Compound, Symmetry, Method, Result
Au₄Mg₂Ca₃Li, No. 99, ML-r²SCAN, longitudinal sound velocity vL 3.24 km/s
Mn2NiCuN, P4/mmm, ML-r²SCAN, R(450 nm) 44.5 %
K₃V₃O₁₂B₂, No. 157, ML-r²SCAN, largest longitudinal piezoelectric modulus d 22.5 pC/N
GaLi, P4/mmm, ML-r²SCAN, phonon free energy at 50 K 39.6 meV per atom